* PdTe2 contact to 1L-ZrS2: ML-r2SCAN+rVV10 unrelaxed work of separation 0.26 J/m²
* (110)-oriented Nb8Sr2O11 surface (I4/mmm): ML-r²SCAN adsorption energy of H by r2SCAN -1.07 eV